Estimates from a network trained on simulations for real and hypothetical materials (not first-principles results).

We ran ML-r²SCAN+rVV10 with HSE06 band edges on a NiSi2(110) contact to single-layer GaSe (remark: this method failed a lab check) and found that its Ec − EF at the interface is 1.3 eV. When a Ta(111) contact to single-layer SnS is calculated with ML-r²SCAN+rVV10 with HSE06 band edges (remark: this method failed a lab check), the Ec − EF at the interface is 0.9 eV. We ran ML-r²SCAN+rVV10 with HSE06 band edges on a NiSi2(111) contact to single-layer WSi2N4 (remark: this method failed a lab check) and found that its Ec − EF at the interface is 1.5 eV. We ran ML-r²SCAN+rVV10 with HSE06 band edges on monolayer ZrS3 on RhTe2 (remark: this method failed a lab check) and found that its Ec − EF at the interface is 0.5 eV. We ran ML-r²SCAN+rVV10 with HSE06 band edges on a Cu(111) contact to single-layer MoSi2N4 (remark: this method failed a lab check) and found that its Ec − EF at the interface is 0.6 eV. We ran ML-r²SCAN+rVV10 with HSE06 band edges on a Pb(110) contact to single-layer ZrNCl (remark: this method failed a lab check) and found that its Ec − EF at the interface is 0.1 eV. When monolayer GaS on Y(10-10) is calculated with ML-r²SCAN+rVV10 with HSE06 band edges (remark: this method failed a lab check), the Ec − EF at the interface is 1.7 eV. We ran ML-r²SCAN+rVV10 with HSE06 band edges on a Ti2CCl2 contact to single-layer InSe (remark: this method failed a lab check) and found that its Ec − EF at the interface is 0.7 eV. We ran ML-r²SCAN+rVV10 with HSE06 band edges on monolayer ZrS2 on NbC(100) (remark: this method failed a lab check) and found that its Ec − EF at the interface is 0.3 eV. When a PdBi2 contact to single-layer WSSe (S side down) is calculated with ML-r²SCAN+rVV10 with HSE06 band edges (remark: this method failed a lab check), the Ec − EF at the interface is 0.3 eV. When a Ta(111) contact to single-layer GeSe is calculated with ML-r²SCAN+rVV10 with HSE06 band edges (remark: this method failed a lab check), the Ec − EF at the interface is 1.2 eV. When a Cu3Au(111) contact to single-layer PtSe2 is calculated with ML-r²SCAN+rVV10 with HSE06 band edges (remark: this method failed a lab check), the Ec − EF at the interface is 0.9 eV. When a HfN(100) contact to single-layer ZrS3 is calculated with ML-r²SCAN+rVV10 with HSE06 band edges (remark: this method failed a lab check), the Ec − EF at the interface is 0.1 eV. When a TaSe2 contact to single-layer α-In2Se3 (tetrahedral In down) is calculated with ML-r²SCAN+rVV10 with HSE06 band edges (remark: this method failed a lab check), the Ec − EF at the interface is 1.3 eV. We ran ML-r²SCAN+rVV10 with HSE06 band edges on monolayer GaTe on Td-MoTe2 (remark: this method failed a lab check) and found that its Ec − EF at the interface is 1.2 eV. We ran ML-r²SCAN+rVV10 with HSE06 band edges on a CoSi2(111) contact to single-layer WS2 (remark: this method failed a lab check) and found that its Ec − EF at the interface is 1.3 eV. When a NbS2 contact to single-layer GeS is calculated with ML-r²SCAN+rVV10 with HSE06 band edges (remark: this method failed a lab check), the Ec − EF at the interface is 2.2 eV. When a NbN(100) contact to single-layer MoSi2N4 is calculated with ML-r²SCAN+rVV10 with HSE06 band edges (remark: this method failed a lab check), the Ec − EF at the interface is -0.2 eV. When monolayer ZrSe2 on CoSi2(110) is calculated with ML-r²SCAN+rVV10 with HSE06 band edges (remark: this method failed a lab check), the Ec − EF at the interface is 0.3 eV. When monolayer TiS3 on In(001) is calculated with ML-r²SCAN+rVV10 with HSE06 band edges (remark: this method failed a lab check), the Ec − EF at the interface is 0.2 eV. We ran ML-r²SCAN+rVV10 with HSE06 band edges on an Y(0001) contact to single-layer ZrS3 (remark: this method failed a lab check) and found that its Ec − EF at the interface is 0.0 eV. When a Mg(0001) contact to single-layer GaS is calculated with ML-r²SCAN+rVV10 with HSE06 band edges (remark: this method failed a lab check), the Ec − EF at the interface is 0.4 eV. We ran ML-r²SCAN+rVV10 with HSE06 band edges on a PdTe2 contact to single-layer ZrNCl (remark: this method failed a lab check) and found that its Ec − EF at the interface is 0.3 eV. We ran ML-r²SCAN+rVV10 with HSE06 band edges on a TiN(100) contact to single-layer GaSe (remark: this method failed a lab check) and found that its Ec − EF at the interface is 0.3 eV. When a 1T-TaS2 contact to single-layer MoSe2 is calculated with ML-r²SCAN+rVV10 with HSE06 band edges (remark: this method failed a lab check), the Ec − EF at the interface is 1.3 eV. When monolayer BiOCl on Zn(10-10) is calculated with ML-r²SCAN+rVV10 with HSE06 band edges (remark: this method failed a lab check), the Ec − EF at the interface is -0.2 eV. We ran ML-r²SCAN+rVV10 with HSE06 band edges on an AuIn2(111) contact to single-layer GaSe (remark: this method failed a lab check) and found that its Ec − EF at the interface is 0.8 eV. When a Sn(100) contact to single-layer BiOI is calculated with ML-r²SCAN+rVV10 with HSE06 band edges (remark: this method failed a lab check), the Ec − EF at the interface is -0.3 eV. When a TaC(100) contact to single-layer WSi2N4 is calculated with ML-r²SCAN+rVV10 with HSE06 band edges (remark: this method failed a lab check), the Ec − EF at the interface is 0.4 eV. When a Cr(110) contact to single-layer phosphorene is calculated with ML-r²SCAN+rVV10 with HSE06 band edges (remark: this method failed a lab check), the Ec − EF at the interface is 0.6 eV. When monolayer SnSe2 on Pd(111) is calculated with ML-r²SCAN+rVV10 with HSE06 band edges (remark: this method failed a lab check), the Ec − EF at the interface is 0.2 eV. We ran ML-r²SCAN+rVV10 with HSE06 band edges on a TiN(110) contact to single-layer SnSe2 (remark: this method failed a lab check) and found that its Ec − EF at the interface is 0.1 eV.